* TlPON2 (C2/m): ML-HSE06 predicted band gap 2.49 eV
* Li3ScF6 (P-3c1): ML-r2SCAN electron effective mass 25.0 m_e
* ZrO2 (Pca21), Ge on Zr's site, in the growth that favours it most: ML-r²SCAN with HSE06 band edges (remark: further charges may be stable) formation energy for EF in the middle of the band gap 1.52 eV
* KCsCu2TeS(001) slab (P2_1/c): ML-r2SCAN ionization potential (IP) 3.31 eV